melt-quenched amorphous Te-Zr-S (22 at.% Zr and 11 at.% S, balance Te) by ML-r2SCAN+rVV10 (remark: a learned potential made the glass) => mass density 5.27 g/cm3
melt-quenched amorphous zinc phosphorus aluminum hafnium oxide (P/(Zn+P+Al+Hf) = 0.12, Al/(Zn+P+Al+Hf) = 0.09, Hf/(Zn+P+Al+Hf) = 0.09) by ML-r2SCAN+rVV10 (remark: a learned potential made the glass) => mass density 5.37 g/cm3
a-Ni-Zr-B (13 at.% Zr and 12 at.% B, balance Ni) by ML-r2SCAN (remark: a learned potential made the glass) => mass density 8.37 g/cm3
melt-quenched amorphous hafnium boron zirconium oxide (B/(Hf+B+Zr) = 0.24, Zr/(Hf+B+Zr) = 0.19) by ML-r2SCAN+rVV10 (remark: a learned potential made the glass) => mass density 7.31 g/cm3
melt-quenched amorphous aluminum germanium yttrium oxide (Ge/(Al+Ge+Y) = 0.21, Y/(Al+Ge+Y) = 0.2) by ML-r2SCAN+rVV10 (remark: a learned potential made the glass) => mass density 3.97 g/cm3
amorphous Si91Mg6B3 oxynitride with 41% N by ML-r2SCAN+rVV10 (remark: a learned potential made the glass) => mass density 2.64 g/cm3
melt-quenched amorphous aluminum tantalum scandium zirconium oxide (Ta/(Al+Ta+Sc+Zr) = 0.25, Sc/(Al+Ta+Sc+Zr) = 0.11, Zr/(Al+Ta+Sc+Zr) = 0.1) by ML-r2SCAN+rVV10 (remark: a learned potential made the glass) => mass density 5.16 g/cm3
melt-quenched amorphous strontium hafnium oxide (Hf/(Sr+Hf) = 0.46) by ML-r2SCAN+rVV10 (remark: a learned potential made the glass) => mass density 6.54 g/cm3